ML-r2SCAN+rVV10 predicts that Hf2Ge3Te4AsSe2 (space group C2/c) has a shear modulus of 20.5 GPa.